Output of a DFT surrogate for known or invented materials:

Ba3Ce2VPd2F19 in P21/c / ML-r²SCAN+U / heat of formation: -3.5 eV atom⁻¹
Sr5Si2O8(GeO3) in P21/c / ML-r²SCAN / bulk modulus B_0: 83 GPa
monoclinic O8 Rb2 Te1 in P21/c / ML-r²SCAN+rVV10 / heat of formation: -0.9 eV atom⁻¹
monoclinic O4 Ta1 Zr1 in P21/c, (100) slab / ML-r²SCAN / surface energy σ: 1.1 J m-2
rhombohedral ordered Mg0.5Hg0.5O in R-3m / ML-r²SCAN / heat of formation: -1.7 eV atom⁻¹
a-Ta52B32Ge16 / ML-r²SCAN (remark: a learned potential made the glass) / formation energy relative to the pure elements: -0.2 eV atom⁻¹
a-C76O24 (ρ = 1.807 g/cm³) / ML-r²SCAN+rVV10 (remark: a learned potential made the glass) / elastic modulus: 112 GPa
orthorhombic Ag6 Cu1 Ga3 Si2 Zr1 in Pmma / ML-r²SCAN, quasi-harmonic to first order / r²SCAN orientation-averaged coefficient of linear thermal expansion at 300 K: 18 10⁻⁶/K